Crystal; Symmetry; Case; Functional; Remark; Result
Al3Sm2K3Cs2O10; Fd-3m, cubic; -; ML-r2SCAN; -; bulk modulus B 90 GPa
non-crystalline NiScMoP (atomic ratio Ni:Sc:Mo:P = 56:23:14:7); -; -; ML-r2SCAN; a learned potential made the glass; density (d) 7.07 g/cm^3
interface of SiGe (Ge content 65.625%) with SiGe (Ge content 3.125%) on Si(001); -; -; ML-HSE06 with spin–orbit coupling; this method failed a lab check; barrier height for holes going from Si0.34375Ge0.65625 to Si0.96875Ge0.03125 0.66 eV
U2H2Br3Cl; P3m1; -; ML-r2SCAN+rVV10; -; effective mass of a hole (m*h) 21.7 m_e
P-6m2 NbN(10-11) on P-3m1 Ag2BaS2(0001); -; -; ML-r2SCAN+rVV10; this method failed a lab check; work of interfacial separation 2.34 J m⁻²
Lu5GeTe4; I4/m, tetragonal; (001) face; ML-r2SCAN+rVV10; -; surface formation energy 0.67 J m⁻²
ordered GaSb0.75As0.25; I-42m, tetragonal; point defect Si_Ga; ML-r2SCAN+rVV10 with HSE06 band edges; further charges may be stable; (1+/0) defect level above the top of the valence band 0.87 eV
Mg2Ge2AsSb3; C2, monoclinic; (11-1) face; ML-r2SCAN; -; surface formation energy 0.53 J m⁻²
CdGeAsP; I212121; Li on Cd's site; ML-HSE06; further charges may be stable; (0/1-) defect level above the top of the valence band 0.01 eV
WB2/Ga2AsSb(001); -; -; ML-r2SCAN with HSE06 band edges; this method failed a lab check; ΦBn 0.05 eV
Ba2PbSe4; P-1, triclinic; -; ML-HSE06; -; static relative permittivity 18.0
C9H9NO4; P-1, triclinic; -; ML-r2SCAN+rVV10; -; enthalpy of formation -0.33 eV atom⁻¹